ML estimates for known or invented materials (not first-principles results)

Calculations on SrInGe in Imm2 with ML-DFT-r2SCAN yield a lowest plasma frequency ω<sub>p</sub> of 2.22 eV.
Calculations on Ba<sub>2</sub>PdCr in Amm2 with ML-DFT-r2SCAN yield a lowest plasma frequency ω<sub>p</sub> of 1.31 eV.
With ML-DFT-r2SCAN, we obtain for NbRuB in Pmma a lowest plasma frequency ω<sub>p</sub> of 1.95 eV.
With ML-DFT-r2SCAN, we obtain for Cu4Ir6Ru5Au20 in P-3 a lowest plasma frequency ω<sub>p</sub> of 2.78 eV.
With ML-DFT-r2SCAN, we obtain for ZrHf<sub>2</sub>BeN in P4/mmm a lowest plasma frequency ω<sub>p</sub> of 4.23 eV.
Calculations on ScGe<sub>2</sub>Zr in P4/mmm with ML-DFT-r2SCAN yield a lowest plasma frequency ω<sub>p</sub> of 4.34 eV.
With ML-DFT-r2SCAN, we obtain for YZnTi<sub>2</sub>N in P4/mmm a lowest plasma frequency ω<sub>p</sub> of 2.35 eV.
Calculations on Sc8U3N3O13 in P-3 with ML-DFT-r2SCAN yield a lowest plasma frequency ω<sub>p</sub> of 0.30 eV.
With ML-DFT-r2SCAN, we obtain for Nb6PtGa2 in Immm a lowest plasma frequency ω<sub>p</sub> of 2.19 eV.
Calculations on ErPtGa in Imm2 with ML-DFT-r2SCAN yield a lowest plasma frequency ω<sub>p</sub> of 3.05 eV.
With ML-DFT-r2SCAN, we obtain for Ti4Ni4Ga7 in I4/mmm a lowest plasma frequency ω<sub>p</sub> of 1.66 eV.
Calculations on LaNi<sub>2</sub>Au<sub>3</sub>Sb<sub>4</sub> in Amm2 with ML-r2SCAN+rVV10 yield a lowest plasma frequency ω<sub>p</sub> of 2.72 eV.